{"compound": "GeO3Tl2", "space_group": "C2/m", "method": "ML-r2SCAN and r2SCAN+rVV10", "reflectance below the gap": 0.148}
{"compound": "Li2HgI4", "space_group": "I-42m", "method": "ML-r2SCAN+rVV10", "distance to the next valence band [eV]": 0.000}
{"compound": "Cr6F2H8MnN10", "space_group": "Cc", "method": "ML-r2SCAN+rVV10", "magnon bandwidth [meV]": 138}
{"compound": "AuSc", "space_group": "Pnma", "method": "ML-r²SCAN", "rms Fermi velocity [×10⁵ m/s]": 3.56}
{"compound": "CoIn2Te2", "space_group": "P21/m", "method": "ML-r²SCAN", "volume [Å³ per atom]": 27.2}
{"compound": "Al2Cu2S7Te3Zn6", "space_group": "I212121", "system": "(011)-oriented surface, from the bulk band edges", "method": "ML-r²SCAN", "electron affinity [eV]": 3.94}
{"compound": "CaSSnTe", "space_group": "Pmm2", "method": "ML-r2SCAN+rVV10", "predicted least direct gap slope with log volume [eV]": 3.27}
{"compound": "Ag3Au2Sr4", "space_group": "P-3m1", "method": "ML-r²SCAN", "sunlight absorbed by an opaque piece [%]": 36.1}
{"compound": "As4In3S3Sn", "space_group": "P21/c", "method": "ML-r2SCAN with spin–orbit coupling", "r2SCAN gap with the coupling [eV]": 0.25}
{"compound": "C16H18ClBr3O", "space_group": "P-1", "method": "ML-r2SCAN with spin–orbit coupling", "valence spin splitting coefficient α [eV Å]": 0.0000}
{"compound": "vanadium pentoxide (V2O5)", "space_group": "Ia-3", "method": "ML-r²SCAN", "ionic permittivity": 18.0}
{"compound": "CaCo20Sr3", "space_group": "P6/mmm", "method": "ML-r²SCAN", "permittivity at 633 nm (ε2)": 19.3}